C2/c ZnSiO$_3$(110) grown on Fd-3m Si(100), lattice match 2 by ML-r2SCAN+rVV10 (remark: this method failed a lab check) => interfacial work of separation 1.44 J m-2
Ni2RhIr2 (Cmcm) by ML-r²SCAN => shear modulus μ 135 GPa
InAlAs$_2$(001) covered by MgPd by ML-r2SCAN with HSE06 band edges (remark: this method failed a lab check) => electron Schottky barrier 0.49 eV
Mo$_3$Cu$_{24}$Ge$_5$ (#221), (310) slab by ML-r²SCAN => surface energy 1.58 J m-2